Machine-learning estimates, not calculations

alpha-Al2O3 in R-3c, Be on Al's site next to a vacancy of O
functional: ML-estimated HSE06
binding energy Eb for (Be(Al)-V(O))⁻ formed from Be(Al)⁻ + V(O)⁰ (> 0 is attractive): 0.14 eV

polar orthorhombic HfO₂ in Pca2₁, Mn–B complex (Mn(Hf)–B(Hf))
functional: ML-estimated HSE06
binding energy Eb for (B(Hf)-Mn(Hf))²⁺ formed from B(Hf)⁺ + Mn(Hf)⁺ (> 0 is attractive): 0.88 eV